Estimates, from a fitted model

# ML-estimated heat of formation [eV atom⁻¹]; ML-estimated highest phonon frequency [cm⁻¹]; ML-estimated bulk modulus K [GPa]; ML-estimated thermal conductivity [W/(m K)]; ML-estimated melting point T_m [K]
Li2Ge is -0.35, 430, 36.8, 15.2, 1051
CsNdGdIrO5 is -2.6, 724, 118, 1.77, 1886
K2PbBr6 is -1.3, 197, 13.7, 0.478, 700
Be3Al6Ag2B2S16 is -1.0, 828, 63, 1.75, 1314
CuMn is -0.02, 228, 99, 50.0, 1332
RbDy2 is 0.10, 121, 14.0, 3.72, 944
LiNb0.8In0.0165P0.2O3 is -2.8, 1029, 106, 1.86, 1383
SbHO2 is -1.2, 1964, 26.8, 2.35, 680
Na10Ba2In3SbO14 is -2.0, 642, 66, 1.94, 1459
K3CoF6 is -2.7, 522, 39.0, 1.68, 1026
Cr5O9 is -2.2, 668, 229, 12.0, 1964
F10RbYb3 (Fm-3m) is -4.1, 536, 61, 1.95, 1368
Sr3Sm4O9 is -3.5, 603, 108, 1.82, 2379
Ta0.1Nb0.9O1.99 is -2.8, 796, 223, 2.53, 2078
H3Ga is 0.17, 2539, 8.8, 6.0, 233
SrIBr is -2.2, 148, 25.4, 0.74, 944